Q: What does ML-r2SCAN+rVV10 give for C1 N2 Sc1 Ta2 (21-31) [R-3m]?
A: The surface energy is 2.58 J m⁻².

Q: What does ML-DFT-r2SCAN give for a dilute Ti impurity in Rh (metallic rhodium) [P63/mmc]?
A: The heat of solution with respect to the pure elemental solute is -2.66 eV.

Task: estimate the ML-r2SCAN+rVV10 result for Cu1 Nb2 Si2 (011) [Immm].
Answer: surface energy 2.27 J m⁻²

Task: estimate the ML-r2SCAN+rVV10 with HSE06 band edges result for hexagonal Ti2GaC(0001) on top of cubic RbGeI3(100) (remark: this method failed a lab check).
Answer: electron barrier height 0.56 eV

Task: estimate the ML-DFT-r2SCAN result for Ca3 Pd4 Zr2 [C2/m].
Answer: formation enthalpy -0.60 eV atom⁻¹

Q: What does an ML model of a dielectric-dependent hybrid + SOC give for NaTaO3/Ba0.5Pb0.5Zr0.75Ti0.25O3 on NaTaO3(001) (remark: this method failed a lab check)?
A: The electron barrier from the first layer into the second layer is 0.05 eV.

Task: estimate the ML-r2SCAN+rVV10 with HSE06 band edges result for tetragonal Ta2Se(001) on top of cubic Rb2O(111), lattice match 3 (remark: this method failed a lab check).
Answer: electron barrier height 2.03 eV

Task: estimate the ML-DFT-PBEsol result for a neutral N vacancy in Ti2Sn2N [P63/mmc] (N-rich).
Answer: E_form 3.63 eV

Q: What does ML-r2SCAN+rVV10 give for LaGeI in bilayer form (remark: this method failed a lab check)?
A: The reversible work of separation per unit interface area is 0.230 J m⁻².

Task: estimate the ML-DFT-HSE06 result for selenium replacing nitrogen in Al3 Ca6 Ga1 N8 [Cm] (remark: further charges may be stable).
Answer: charge-state transition level (+1/0) referenced to the VBM 3.44 eV

Q: What does ML-r2SCAN+rVV10 give for amorphous Zr41Y39Bi20 oxynitride with 11% N (remark: a learned potential made the glass)?
A: The density ρ is 6.05 g/cm³.

Task: estimate the ML-DFT-r2SCAN result for At1 Cs1 O8 S2 [C2/m].
Answer: hole effective mass mp* 8.7 mₑ